Surrogate-model predictions

Within ML-predicted r²SCAN+rVV10, a Cu(110) [Fm3̄m]/Ir₂Si(100) [Pnma] junction is found to have a work of separation of 4.3 J/m².

Within ML-predicted r²SCAN+rVV10, a V₃Sb(100) [Pm3̄n]/Cs₂PtCl₆(100) [Fm3̄m] junction (remark: this method failed a lab check: work of separation) is found to have a work of separation of 0.5 J/m².

P6/mmm ThNi2(10-10) on Pm-3m ScRh3(100) was studied in ML-predicted r²SCAN+rVV10, where its work of separation equals 5.1 J/m².

Within ML-predicted r²SCAN+rVV10, a Cr₂AlC(0001) [P6₃/mmc]/Ti₃Ge(101) [I4̄] junction is found to have a work of separation of 4.5 J/m².

Pb(001) on PbF2(110) (fluorite structure) was studied in ML-predicted r²SCAN+rVV10 (remark: this method failed a lab check: a work of adhesion's change between two substrates), where its work of separation equals 0.3 J/m².

a SrZrO₃(110) [Pm3̄m]/AgAlSe₂(101) [I4̄2d] junction was studied in ML-predicted r²SCAN+rVV10, where its work of separation equals 1.1 J/m².

Within ML-predicted r²SCAN+rVV10, a PtTe(0001) [R3̄m]/Al₄CO₄(110) [Cmc2₁] junction (remark: this method failed a lab check: work of separation) is found to have a work of separation of 0.3 J/m².

Hf(0001) on ZnGa2O4(001) (spinel structure) was studied in ML-predicted r²SCAN+rVV10 (remark: this method failed a lab check: a work of adhesion's change between two substrates), where its work of separation equals 3.2 J/m².